# A fitted model's guesses for known or invented materials

ML-HSE06 hybrid DFT run on RbTlNaGaCl₆ (space group P2₁) finished: predicted bandgap = 4.97 eV